Machine-learning estimates for known or invented materials:

Q: What does ML-r2SCAN+rVV10 give for melt-quenched amorphous Ga₂O₃/Al₂O₃-doped GeO₂ (8.8 mol% Ga₂O₃ and 8.2 mol% Al₂O₃) (remark: a learned potential made the glass)?
A: The mean coordination of the cations is 4.2.

Task: estimate the ML-r2SCAN+rVV10 result for amorphous Zn49In21Sn20Al10 oxide (remark: a learned potential made the glass).
Answer: mean coordination of the cations 4.9

Q: What does ML-r2SCAN+rVV10 give for melt-quenched amorphous GeO₂-ZnO-SnO₂ (31 mol% ZnO and 16 mol% SnO₂, balance GeO₂) (remark: a learned potential made the glass)?
A: The mean coordination of the cations is 4.6.

Q: What does ML-r2SCAN+rVV10 give for melt-quenched amorphous Hf₀.₆₂Si₀.₂₁Al₀.₁₇OxNy (N/(N+O) = 0.34) (remark: a learned potential made the glass)?
A: The mean coordination of the cations is 5.3.

Q: What does ML-r2SCAN+rVV10 give for melt-quenched amorphous Nb₀.₈₂La₀.₁₈O₂.₃₂ (remark: a learned potential made the glass)?
A: The mean coordination of the cations is 6.0.

Task: estimate the ML-r2SCAN+rVV10 result for amorphous Hf59Al23Sr18 oxynitride with 50% N (remark: a learned potential made the glass).
Answer: mean coordination of the cations 5.4

Task: estimate the ML-r2SCAN+rVV10 result for amorphous Sr65La35 oxide (remark: a learned potential made the glass).
Answer: mean coordination of the cations 5.5

Q: What does ML-r2SCAN+rVV10 give for melt-quenched amorphous SnO₂-ZnO-Ga₂O₃-SiO₂ (32.8 mol% ZnO, 9.5 mol% SiO₂ and 5.8 mol% Ga₂O₃, balance SnO₂) (remark: a learned potential made the glass)?
A: The mean coordination of the cations is 5.1.

Q: What does ML-r2SCAN+rVV10 give for melt-quenched amorphous In₂O₃-Sc₂O₃-Ga₂O₃-SiO₂ (21.9 mol% Sc₂O₃, 11.4 mol% Ga₂O₃ and 9.5 mol% SiO₂, balance In₂O₃) (remark: a learned potential made the glass)?
A: The mean coordination of the cations is 5.4.

Q: What does ML-r2SCAN+rVV10 give for melt-quenched amorphous Al₂O₃-MgO-ZrO₂-Y₂O₃ (28.6 mol% ZrO₂, 23.1 mol% Al₂O₃ and 12.9 mol% Y₂O₃, balance MgO) (remark: a learned potential made the glass)?
A: The mean coordination of the cations is 5.3.

Q: What does ML-r2SCAN+rVV10 give for amorphous Si71Y21Al8 oxide (remark: a learned potential made the glass)?
A: The mean coordination of the cations is 4.5.

Q: What does ML-r2SCAN+rVV10 give for melt-quenched amorphous Al₂O₃-TeO₂-Sc₂O₃-P₂O₅ (26.2 mol% Al₂O₃, 19 mol% Sc₂O₃ and 13.5 mol% P₂O₅, balance TeO₂) (remark: a learned potential made the glass)?
A: The mean coordination of the cations is 4.6.

Task: estimate the ML-r2SCAN+rVV10 result for melt-quenched amorphous Ga₂O₃-B₂O₃-In₂O₃-SnO₂ (31.9 mol% SnO₂, 20.2 mol% B₂O₃ and 16 mol% In₂O₃, balance Ga₂O₃) (remark: a learned potential made the glass).
Answer: mean coordination of the cations 4.8

Task: estimate the ML-r2SCAN+rVV10 result for melt-quenched amorphous SiO₂-TiO₂-Al₂O₃ (25.7 mol% TiO₂ and 7 mol% Al₂O₃, balance SiO₂) (remark: a learned potential made the glass).
Answer: mean coordination of the cations 4.2

Q: What does ML-r2SCAN+rVV10 give for melt-quenched amorphous B₂O₃-SiO₂-P₂O₅ (40.3 mol% B₂O₃ and 3.6 mol% P₂O₅, balance SiO₂) (remark: a learned potential made the glass)?
A: The mean coordination of the cations is 3.5.

Q: What does ML-r2SCAN+rVV10 give for melt-quenched amorphous Al₂O₃-HfO₂ (47.1 mol% Al₂O₃, balance HfO₂) (remark: a learned potential made the glass)?
A: The mean coordination of the cations is 5.3.

Q: What does ML-r2SCAN+rVV10 give for melt-quenched amorphous In₀.₈₈Al₀.₁₂OxNy (N/(N+O) = 0.39) (remark: a learned potential made the glass)?
A: The mean coordination of the cations is 5.1.

Q: What does ML-r2SCAN+rVV10 give for melt-quenched amorphous Al₂O₃-La₂O₃-HfO₂ (26.1 mol% HfO₂ and 23.5 mol% La₂O₃, balance Al₂O₃) (remark: a learned potential made the glass)?
A: The mean coordination of the cations is 5.4.

Task: estimate the ML-r2SCAN+rVV10 result for amorphous Zn54Hf25Ga21 oxide (remark: a learned potential made the glass).
Answer: mean coordination of the cations 4.8

Q: What does ML-r2SCAN+rVV10 give for amorphous Cu48La23Y18Hf11 oxide (remark: a learned potential made the glass)?
A: The mean coordination of the cations is 5.6.

Task: estimate the ML-r2SCAN+rVV10 result for amorphous Al64Si23Hf13 oxide (remark: a learned potential made the glass).
Answer: mean coordination of the cations 4.7

Q: What does ML-r2SCAN+rVV10 give for melt-quenched amorphous ZrO₂-HfO₂-B₂O₃ (41.6 mol% HfO₂ and 1.5 mol% B₂O₃, balance ZrO₂) (remark: a learned potential made the glass)?
A: The mean coordination of the cations is 6.4.

Q: What does ML-r2SCAN+rVV10 give for melt-quenched amorphous Al₀.₈₇Y₀.₁₃O₁.₅ (remark: a learned potential made the glass)?
A: The mean coordination of the cations is 4.8.

Task: estimate the ML-r2SCAN+rVV10 result for melt-quenched amorphous Ta₀.₈₁Si₀.₁Ge₀.₀₉O₂.₄₀₅ (remark: a learned potential made the glass).
Answer: mean coordination of the cations 5.3